Surrogate-model predictions

| Formula | Theory | Remark | W_sep [J/m2] |
|---|---|---|---|
| Pt(100)/CaGeN2(001) interface | ML-predicted r2SCAN+rVV10 | this method failed a lab check: work of separation | 3.21 |